Estimates from a network trained on simulations for real and hypothetical materials

[ML-r²SCAN] FeAl₁₅Ge₁₆O₄₈ in P312, (112̄3) surface plane: E_vac − E_VBM = 5.59 eV
[ML-r²SCAN] Mg₈TiIn₂ in Immm: bulk modulus B = 46.4 GPa